formula & space group & functional & crystal density [g/cm3] \\
\hline
K3 Li4 Mo3 Na1 Se7 & Cm & ML-r²SCAN+rVV10 & 4.16 \\